# Approximate values from a learned model for known or invented materials (not simulated directly)

Task: estimate the ML-r²SCAN result for Mg2Pt4SnGe3 [P-4m2].
Answer: resistivity times mean free path along worst axis 23.4 ×10⁻¹⁶ Ω m²

Q: What does ML-r²SCAN give for ScBaCu10 [Pmmm]?
A: The resistivity times mean free path along worst axis is 18.6 ×10⁻¹⁶ Ω m².